# A fitted model's guesses for materials that may not exist

| crystal | space group | functional | predicted band gap Eg [eV] |
|---|---|---|---|
| ClCrLi₃O₄ | P4/nmm | ML-r²SCAN | 2.75 |